| Crystal | Symmetry | Case | Functional | Remark | Result |
|---|---|---|---|---|---|
| Nb2CuNi11 | P4/nmm, No. 129 | - | ML-r2SCAN, quasi-harmonic to first order | - | mean linear thermal expansion coefficient at room temperature from r2SCAN 10 ppm/°C |
| YNi3 on AlGaN2(10-10) | - | - | ML-r2SCAN with HSE06 band edges | this method failed a lab check | n-type Schottky barrier height 2.1 eV |
| a-Si–Al–O–N (29.3 at.% Si, 10.8 at.% Al, 29.9 at.% O and 29.9 at.% N) | - | - | ML-r2SCAN with HSE06's shift | a learned potential made the glass; this method failed a lab check | estimated Tauc gap 5.2 eV |
| KNa2Pb3Mg3In3Se12 | I222 | - | ML-r²SCAN | without LO-TO splitting | ω_max(Γ) 294 cm^-1 |
| Cu3AsO4 | P-43m | (110) surface | ML-r²SCAN | - | WF 5.2 eV |
| a-AsTeSe (atomic ratio As:Te:Se = 17:35:48) | - | - | ML-r2SCAN+rVV10 | a learned potential made the glass | mass density (ρ) 4.9 g cm⁻³ |
| Zn4CdCu4Hg3Se12 | R-3m, No. 166 | - | ML-PBEsol | - | formation energy per atom -0.3 eV atom⁻¹ |
| Si1−xGex (x = 0.78125)/InP interface on ZnSe(001) | - | - | ML-HSE06 + spin-orbit coupling | this method failed a lab check | valence-band edge of Si0.21875Ge0.78125 above that of InP 0.7 eV |
| BaYAgO3 | P21/m, No. 11 | - | ML-r²SCAN | - | CBM effective mass 0.9 mₑ |
| monolayer GeS on NiSi2(111) | - | - | ML-r2SCAN+rVV10 with HSE06 band edges | this method failed a lab check | n-type Schottky barrier height 1.1 eV |
| VZn11BiSe3O12(001) surface | P21/m, No. 11 | from the bulk band edges | ML-HSE06 | - | E_vac − E_VBM 6.3 eV |
| CoNi5(001) surface | Amm2, No. 38 | - | ML-r²SCAN | - | WF 4.7 eV |
| a-AsTeS (atomic ratio As:Te:S = 26:17:57) | - | - | ML-r2SCAN+rVV10 | a learned potential made the glass | mass density (ρ) 3.5 g cm⁻³ |
| P-43m Cu3TaSe4(110) on P63/mmc WS2(0001) | - | - | ML-r2SCAN+rVV10 with HSE06 band edges | - | valence-band edge of Cu3TaSe4 above that of WS2 0.6 eV |
| Rb4InU3O12 | I4/mmm, No. 139 | - | ML-HSE06 | - | electronic dielectric constant 4.0 |
| Co2RuRh3 | Cm, No. 8 | Co and Ru on each other's sites, charge: 0 | ML-r²SCAN | - | defect formation energy E_form of a closely spaced antisite pair -0.3 eV |